Properties predicted by machine learning for known or invented materials (not calculations).

ML-r2SCAN with HSE06 band edges gives Mo3P on an AlGaN2(000-1) substrate (remark: this method failed a lab check) an electron barrier of 1.7 eV.
ML-DFT-r2SCAN gives lanthanum dissolved at low concentration in Sn (space group No. 141) a heat of solution from its element of -1.6 eV.
ML-DFT-r2SCAN gives the NbCd/amorphous HfO2 interface (remark: a learned potential made the glass) a unrelaxed work of separation of 0.9 J/m².
ML-r2SCAN on a learned potential's paths gives migration of the Au interstitial in Au3Al (space group No. 59) (path: the easiest) a migration barrier of 0.1 eV.
an ML model of a learned potential gives amorphous Ta0.58Ge0.38Y0.04O2.072N0.132 a density of 5.6 g/cm³.
ML-DFT-r2SCAN gives Mn2AsTe (010) (space group No. 33) a surface energy of 0.4 J/m2.
ML-r2SCAN+rVV10 with HSE06 band edges gives AuZn(110) [Pm-3m]/Li3P(0001) [P63/mmc] (remark: this method failed a lab check) an electron barrier of 0.3 eV.
an ML model of a dielectric-dependent hybrid with spin–orbit coupling gives the interface of Sr0.5Ca0.5TiO3 with AgTaO3, pseudomorphic on NaNbO3(001) (remark: this method failed a lab check) a hole barrier from the first layer into the second of -0.5 eV.
ML-DFT-HSE06 predicts that Sc2O3 (100) (space group No. 12) (from the bulk band edges) has an ionization energy of 7.7 eV.
ML-DFT-r2SCAN gives Na4Ag2SbP (space group Amm2) (at 300 K) an isotopically pure lattice thermal conductivity of 1.1 W/(m K).
ML-r2SCAN, quasi-harmonic to first order predicts that ZnWO4 (space group No. 2) has a mean linear thermal expansion at 300 K by r2SCAN of 7 10⁻⁶/K.
ML-DFT-r2SCAN predicts that Zn2Os3Ir (0001) (space group No. 166) has an adsorption energy of H by r2SCAN of -0.4 eV.